Estimates, from a fitted model

For each compound: ML-estimated indentation hardness [gigapascals]; ML-estimated thermal conductivity [W m⁻¹ K⁻¹]
SrNdLiS3, 2.68, 1.8
EuGdAgS<sub>3</sub>, 1.83, 1.1
ZrTa<sub>4</sub>S<sub>5</sub>, 5.9, 6.1
Cu<sub>3</sub>BiS<sub>4</sub>, 1.67, 1.8
Nb<sub>2</sub>BiC (P6<sub>3</sub>/mmc), 3.85, 22
MnSn<sub>2</sub>S<sub>3</sub> (Pnma), 1.11, 0.9
TaZn2, 7.1, 21
MnCoCrFePd, 2.07, 17
DyGaNi, 5.1, 13
Ir<sub>3</sub>Ge<sub>2</sub>, 8.6, 9
TiIr<sub>4</sub>, 5.9, 47
TbMn<sub>2</sub>Ge<sub>2</sub>, 4.51, 4.3
Co2(FeGe)3, 6.1, 5.2
Pt<sub>0.44</sub>Co<sub>0.56</sub>, 2.52, 52
Nd<sub>4</sub>Ge<sub>6</sub>Al<sub>2</sub>O<sub>21</sub>, 8.3, 2.2
HfWZr, 4.16, 23
Ba<sub>0.3</sub>Mg<sub>0.7</sub>, 1.63, 13
Y<sub>2</sub>Cr<sub>2</sub>C<sub>3</sub>, 10.7, 9
Hf2Tl10Se9, 0.87, 0.35
Cu5Ge2S7, 3.01, 2.7
Ho<sub>5</sub>(SnSb)<sub>2</sub>, 3.16, 8
Sn<sub>3</sub>Sr, 1.31, 13
Fe<sub>5</sub>SiGe<sub>2</sub> (I4/mcm), 7.1, 4.8
Cs<sub>2</sub>MoSO<sub>6</sub>, 2.07, 1.1